ML-hybrid DFT (HSE06) predicts that interstitial antimony (Sb_i) in monoclinic AgSbO3 in Cm, monoclinic (remark: further charges may be stable) has a transition level above valence band (+1/0) of 1.49 eV.
ML-hybrid DFT (HSE06) predicts that a cerium-for-indium substitution (Ce_In) in hexagonal InN in P63mc, hexagonal (remark: further charges may be stable) has a transition level above valence band (+1/0) of 0.60 eV.
ML-DD-RSH-CAM gives Pd on Ra's site in Ra3Al3N5 in C2/c (remark: further charges may be stable) a transition level above valence band (+1/0) of 0.85 eV.
ML-hybrid DFT (HSE06) gives a tin-for-cadmium substitution (Sn_Cd) in cubic CdS in F-43m, cubic (remark: further charges may be stable) a transition level above valence band (+1/0) of 1.77 eV.